Estimated by a model fitted to DFT

GaSb in F-43m, Ga-site W with an adjacent Ga vacancy in the +2 charge state, zinc-blende by estimated HSE06 => migration enthalpy 1.99 eV
Al2O3 in C2/m, migration of interstitial C, θ-phase, charge +4 by surrogate HSE06 => migration barrier 1.6 eV
α-quartz SiO2, first-neighbour pair formed by a single P atom replacing Si and one S atom in place of a host O atom by ML-predicted HSE06 => pair binding energy for a Fermi level at the conduction band's bottom 1.2 eV
In0.5Ga0.5As, with In and Ga in alternate (001) planes (the real alloy is mostly random), complex of Al in place of one In atom and N at an As site by estimated HSE06 => complex binding energy for total charge 0 -0.03 eV